Na$_{3}$Ag$_{3}$SbP in P2$_{1}$, #4 was studied in ML-r²SCAN+rVV10, where its hole effective mass m$_{h}$* equals 0.58 mₑ.
Within ML-HSE, Mg$_{2}$(ZrO$_{3}$)F$_{2}$ in Pnma, #62 is found to have an electronic contribution to the dielectric constant of 2.94.